AlSe2 [P-1] by ML-r2SCAN+rVV10 shifted to the HSE06 gap → direct absorption edge (α = 10 μm⁻¹) 3.32 eV
NiAs4O10 [#14] by ML-r2SCAN+U shifted to the HSE06 gap → direct absorption edge (α = 10 μm⁻¹) 4.94 eV
C13H9AgP4O4 [#2] by ML-r2SCAN+rVV10 shifted to the HSE06 gap → direct absorption edge (α = 10 μm⁻¹) 4.43 eV
NaMnO4 [Pnma] by ML-r2SCAN shifted to the HSE06 gap → direct absorption edge (α = 10 μm⁻¹) 3.35 eV
SrBO2(OH) [#1] by ML-r2SCAN shifted to the HSE06 gap → direct absorption edge (α = 10 μm⁻¹) 7.89 eV
Rb2As2Se3S [#1] by ML-r2SCAN+rVV10 shifted to the HSE06 gap → direct absorption edge (α = 10 μm⁻¹) 2.75 eV
La3Gd5O12 [#24] by ML-r2SCAN shifted to the HSE06 gap → direct absorption edge (α = 10 μm⁻¹) 5.85 eV
Na6TaSbS8 [#81] by ML-r2SCAN shifted to the HSE06 gap → direct absorption edge (α = 10 μm⁻¹) 3.42 eV
TlBa4SbO8 [#65] by ML-r2SCAN shifted to the HSE06 gap → direct absorption edge (α = 10 μm⁻¹) 4.55 eV
Cr2Ag5As3S10 [Pbcn] by ML-r2SCAN+rVV10 shifted to the HSE06 gap → direct absorption edge (α = 10 μm⁻¹) 2.54 eV
Rb4CeNpSb2S8 [#10] by ML-r2SCAN+rVV10 shifted to the HSE06 gap → direct absorption edge (α = 10 μm⁻¹) 3.85 eV
Sr3BCNBr2 [#62] by ML-r2SCAN shifted to the HSE06 gap → direct absorption edge (α = 10 μm⁻¹) 3.65 eV
SrCu2S2 [#70] by ML-r2SCAN shifted to the HSE06 gap → direct absorption edge (α = 10 μm⁻¹) 2.95 eV
Ba2SnTeO6 [C2/m] by ML-r2SCAN+U shifted to the HSE06 gap → direct absorption edge (α = 10 μm⁻¹) 3.08 eV
TlTiHF6 [#1] by ML-r2SCAN shifted to the HSE06 gap → direct absorption edge (α = 10 μm⁻¹) 5.35 eV
Ba3SbAs [#59] by ML-r2SCAN+rVV10 shifted to the HSE06 gap → direct absorption edge (α = 10 μm⁻¹) 1.85 eV